- CuTe/BP (001) interface: ML-r²SCAN with HSE06 band edges (remark: this method failed a lab check) electron Schottky barrier 1.0 eV